Estimates, from a fitted model

ML-estimated forbidden gap [eV]:
RbEr$_{2}$As$_{0.85}$Sb$_{0.15}$S$_{7}$, 2.37
HoHPtSe$_{2}$, 0.99
Ag$_{2}$SrSnS$_{4}$, 1.59
KPrGeS$_{4}$, 3.16
Cs$_{2}$Cu$_{2}$SnS$_{4}$, 2.33
Dy$_{4}$Ti$_{0.9}$Mn$_{0.1}$S$_{4}$O$_{4}$, 1.00
CoAgSe$_{2}$, 0.42
In$_{0.93}$B$_{0.07}$N, 1.08
La$_{6}$Mn$_{6}$Tl$_{4}$S$_{6}$O$_{15}$, 1.57
NaIn2Ga3GeS10, 3.04
HoPS$_{2.8}$O$_{1.2}$, 3.52
LiNb$_{3}$Se$_{2}$O$_{12}$, 3.60
BiTeRu, 0.17
Al2.25Sb6.75Ir2, 0.30
H$_{2}$SeO$_{3}$, 5.14
CaHo$_{2}$Se$_{4}$, 2.32